Estimates for ideal, clean interfaces

formula	theory	work of separation W_sep [J/m2]
cubic ZrO2(111) on top of LaOS(201)	ML-predicted r²SCAN+rVV10	0.97